Estimated by a model fitted to DFT

surrogate r2SCAN gives S(i) in charge state -2 in 4H-SiC a migration enthalpy of 1.57 eV.